Within ML-r²SCAN, Sr₂Lu₂TaCu₅Se₅S₅ (space group Cmcm) is found to have a conduction-band Fröhlich electron–phonon coupling constant of 1.8.